Estimates, from a fitted model

For each compound: ML-estimated bandgap [eV]; ML-estimated melting point [K]; ML-estimated thermal conductivity [W/(m K)]
Lu0.78Ho0.22VO4 | 3.69 2000 6.4
LaCuTeO0.94S0.06 | 2.26 1700 2.1
Mn3K2O14P4 | 5.44 1300 2.0
Mg2SbN3 | 2.76 1600 17
Hg6Rb2Te7 | 0.80 840 0.36
Cu2CaI4 | 3.41 760 0.63
Sm2MnFeO6 | 1.22 2000 2.7
K0.85Rb0.15BiSe2 | 0.97 1100 0.65
SnPdS | 0.64 1200 3.1
CeErCuS3 | 1.55 1600 1.2
Bi2Se0.98S0.74Pd0.2Pt1.02 | 0.17 1100 0.9
LuV3Se9 (P6_3, No. 173) | 0.24 1200 1.1
FeYbSF | 1.26 1600 3.6
Ag2MgGeS4 | 2.73 1200 0.66
N2H8SnBr6 | 2.87 470 1.1
CrN6S6 | 2.22 460 3.5
CoSSe3Yb2 | 1.07 1500 1.4
Sb0.35Bi0.65SeI | 1.36 780 0.60
GaFe(BiO3)2 | 2.24 1300 2.4
TlH4NF4 | 5.09 400 0.64
Ba2GaLiO4 | 4.93 1800 2.3
K3P4S8 (Cm, No. 8) | 2.60 630 1.6
Mg3Sb1.13Bi0.87 | 0.22 1200 1.3
RhYO3 | 1.83 2000 5.5